Surrogate-model predictions

alpha-Al<sub>2</sub>O<sub>3</sub> [R-3c], Ba–B complex (Ba<sub>Al</sub>–B<sub>Al</sub>) by ML-estimated HSE06 → association energy for Fermi level at the valence band maximum (positive if bound) 0.58 eV
beta-Si<sub>3</sub>N<sub>4</sub>, Y–Ga complex (Y<sub>Si</sub>–Ga<sub>Si</sub>) by ML-HSE06 → association energy for Ga<sub>Si</sub><sup>×</sup> + Y<sub>Si</sub><sup>×</sup> → (Ga<sub>Si</sub>-Y<sub>Si</sub>)<sup>×</sup> (positive if bound) 0.5 eV
ZnSe, Fe–Sr complex (Fe<sub>i</sub>–Sr<sub>Zn</sub>) by ML-predicted HSE06 → association energy for Sr<sub>Zn</sub><sup>×</sup> + Fe<sub>i</sub><sup>•</sup> → (Sr<sub>Zn</sub>-Fe<sub>i</sub>)<sup>•</sup> (positive if bound) 0.15 eV
GaP, Nb–Hf complex (Nb<sub>Ga</sub>–Hf<sub>Ga</sub>) by ML-estimated HSE06 → association energy for Hf<sub>Ga</sub><sup>•</sup> + Nb<sub>Ga</sub><sup>••</sup> → (Hf<sub>Ga</sub>-Nb<sub>Ga</sub>)<sup>•••</sup> (positive if bound) -0.59 eV
2H-WS2 [P63/mmc], Mo on W's site next to interstitial Co by ML-predicted HSE06 → association energy for neutral defects (positive if bound) -0.05 eV
C [Fd-3m], Pt on C's site next to interstitial Ni by ML-predicted HSE06 → association energy for Fermi level in the middle of the gap (positive if bound) 2.57 eV
Ge, Ni–Ni complex (Ni<sub>i</sub>–Ni<sub>i</sub>) by ML-estimated HSE06 → association energy for Fermi level at the conduction band minimum (positive if bound) 0.15 eV
ferroelectric orthorhombic HfO<sub>2</sub>, N–Ca complex (N<sub>O</sub>–Ca<sub>Hf</sub>) by ML-HSE06 → association energy for Fermi level in the middle of the gap (positive if bound) -0.67 eV